{"formula": "amorphous gallium-germanium-tellurium (4 at.% Ga, 21 at.% Ge and 75 at.% Te)", "xc": "ML-r2SCAN with HSE06's shift", "remark": "a learned potential made the glass; this method failed a lab check", "estimated Tauc band gap [eV]": 0.61}
{"formula": "amorphous Se41La25Bi21W13 oxide", "xc": "ML-r2SCAN with HSE06's shift", "remark": "a learned potential made the glass; this method failed a lab check", "estimated Tauc band gap [eV]": 4.16}
{"formula": "Al₃Sn(BS₃)₄", "sg": "#15", "xc": "ML-hybrid DFT (HSE06)", "estimated band gap Eg [eV]": 0.18}
{"formula": "LiBa₃Ni₂N₃(101) surface", "sg": "#66", "xc": "ML-DFT (r2SCAN)", "E_vac − EF [eV]": 2.11}
{"formula": "Fe/AlGaAs₂(110)", "xc": "ML-DFT (r2SCAN)", "specific interface energy γi [J m-2]": 3.62}
{"formula": "ordered Sr₁.₅Ca₀.₅Sb", "sg": "#72", "case": "Ca_Sr + Sr_Ca antisite pair, charge: 0", "xc": "ML-r2SCAN+rVV10", "swap energy ΔE_swap for two nearby atoms [eV]": -0.06}
{"formula": "RuSiSe", "sg": "P21/c", "case": "Ru vacancy, in the growth that favours it most", "xc": "ML-r2SCAN with HSE06 band edges", "remark": "further charges may be stable", "defect formation energy with EF halfway between the VBM and CBM [eV]": 2.41}
{"formula": "Sr₂Ir₂Al₃", "sg": "#12", "xc": "ML-DFT (r2SCAN)", "estimated band gap Eg [eV]": 0.00}